Surrogate-model predictions

Formula, Space group, Case, Method, Remark, Result
GeO2, P3121, "C migration by the interstitial mechanism, α-quartz, charge 0", surrogate HSE, -, migration barrier 2.2 eV
monoclinic Ga2O3, -, P–Cu defect pair (P_O–Cu_i), ML-predicted HSE, shallow levels aren't counted, (6+/5+) charge transition level below the CBM 3.26 eV